Machine-learning estimates, not calculations

formula; symmetry; case; functional; remark; result
AlN; -; Li_{Al}–Re_{Al}; ML-estimated HSE06 hybrid DFT; shallow levels aren't counted; trap level Et − Ev (−/2−) 4.39 eV
theta-Al₂O₃; -; C_{O}–Hf_{Al}; estimated HSE06 hybrid DFT; shallow levels aren't counted; trap level Et − Ev (5+/4+) 0.68 eV
GaN; -; Vac_{N}–Fᵢ; surrogate HSE06 hybrid DFT; shallow levels aren't counted; trap level Et − Ev (2+/0) 1.19 eV
ZnO; -; Hᵢ–Mnᵢ; estimated HSE06 hybrid DFT; shallow levels aren't counted; trap level Et − Ev (+/0) 2.53 eV
cubic In₂O₃; -; Ge_{In}–Feᵢ; ML-estimated HSE06 hybrid DFT; shallow levels aren't counted; trap level Et − Ev (3+/2+) 1.64 eV
β-Si3N4; P63/m; Zr on Si's site next to interstitial H; ML-predicted HSE06 hybrid DFT; shallow levels aren't counted; trap level Et − Ev (2−/3−) 5.54 eV
Si; -; Ni_{Si}–P_{Si}; ML-predicted HSE06 hybrid DFT; shallow levels aren't counted; trap level Et − Ev (+/0) 0.46 eV
alpha-quartz SiO2; P3221; Ge on Si's site next to interstitial Cr; ML-HSE06 hybrid DFT; shallow levels aren't counted; trap level Et − Ev (+/0) 4.16 eV
diamond-cubic Ge; Fd-3m; Ca on Ge's site next to Lu on Ge's site; ML-predicted HSE06 hybrid DFT; shallow levels aren't counted; trap level Et − Ev (+/−) 0.26 eV
baddeleyite-type HfO₂; -; Be_{Hf}–Hᵢ; ML-estimated HSE06 hybrid DFT; shallow levels aren't counted; trap level Et − Ev (+/−) 1.12 eV
rutile TiO2; P42/mnm; F on O's site next to Mo on Ti's site; ML-predicted HSE06 hybrid DFT; shallow levels aren't counted; trap level Et − Ev (2+/+) 2.78 eV
ordered Hf₀.₅Zr₀.₅O₂; Pc, No. 7; Coᵢ–Crᵢ, ordered alloy phase; estimated HSE06 hybrid DFT; shallow levels aren't counted; trap level Et − Ev (5+/4+) 1.73 eV
baddeleyite (ZrO₂); -; P_{O}–Crᵢ; surrogate HSE06 hybrid DFT; shallow levels aren't counted; trap level Et − Ev (5+/3+) 2.07 eV
4H-SiC; P6₃mc, No. 186; In_{Si}–Vac_{C}; ML-predicted HSE06 hybrid DFT; shallow levels aren't counted; trap level Et − Ev (+/0) 1.86 eV
A-type La₂O₃; -; N_{O}–Nᵢ; ML-predicted HSE06 hybrid DFT; shallow levels aren't counted; trap level Et − Ev (+/0) 2.53 eV
tetragonal TiSrO₃; -; Fe_{Ti}–Na_{Sr}; ML-HSE06 hybrid DFT; shallow levels aren't counted; trap level Et − Ev (2−/3−) 3.21 eV
MgO; -; Al_{Mg}–Be_{Mg}; ML-estimated HSE06 hybrid DFT; shallow levels aren't counted; trap level Et − Ev (0/−) 6.38 eV
CaF₂; Fm-3m, No. 225; Na_{Ca}–Cᵢ; ML-predicted HSE06 hybrid DFT; shallow levels aren't counted; trap level Et − Ev (3+/+) 3.24 eV
GaP; -; Cuᵢ–Mnᵢ; ML-predicted HSE06 hybrid DFT; shallow levels aren't counted; trap level Et − Ev (2+/+) 0.92 eV
h-BN; -; Mg_{B}–Coᵢ; estimated HSE06 hybrid DFT; shallow levels aren't counted; trap level Et − Ev (+/0) 2.41 eV
ZnGaInO₄; P2/m, No. 10; Al_{In}–Nᵢ, ordered alloy phase; surrogate HSE06 hybrid DFT; shallow levels aren't counted; trap level Et − Ev (+/0) 1.79 eV
zinc-blende Si₀.₅Ge₀.₅; -; K_{Si}–Hᵢ, ordered alloy phase; estimated HSE06 hybrid DFT; shallow levels aren't counted; trap level Et − Ev (0/−) 0.64 eV
2H-MoS₂; -; Si_{S}–Ta_{Mo}; estimated HSE06 hybrid DFT; shallow levels aren't counted; trap level Et − Ev (+/0) 0.12 eV
sphalerite (ZnS); -; Cd_{Zn}–In_{Zn}; estimated HSE06 hybrid DFT; shallow levels aren't counted; trap level Et − Ev (+/0) 3.18 eV